Estimates, from a fitted model

For each compound: ML-estimated volume per atom [Å³]; ML-estimated Debye temperature [kelvin]; ML-estimated melting point [kelvin]; ML-estimated formation enthalpy [eV per atom]
Cd2Zn3Dy6Sr3O17 is 13.51 381 1906 -3.00
CsH5B9NCl5 (space group P4/nmm) is 16.21 220 601 -0.72
Mo4CaH4O6 is 10.20 404 1073 -1.48
CaHNaSe4Si is 23.1 225 945 -1.07
Fe2MnCa2HO9 is 11.37 460 1352 -2.07
La3YbBCl3 is 25.8 223 1425 -1.76
Ir2H7B3S is 9.65 295 770 -0.24
Tb2H3Si9 (space group Cmcm) is 15.55 453 1112 -0.22
Zr0.85Ba0.15O2 is 12.78 510 2398 -3.74
Sc3Ti8Ga3Rh10 is 15.40 365 1728 -0.84
AgMoHP2O9 is 12.46 338 856 -1.91
ZnTlCaAs2H3O10 is 11.51 349 1006 -1.59
NaSi5O4N2H5 is 12.62 420 744 -1.39
CuTeH9C4Cl is 11.46 229 430 -0.08
ZnCd is 18.45 247 591 -0.02
H7Si5Cl3N2 is 16.57 259 441 -0.45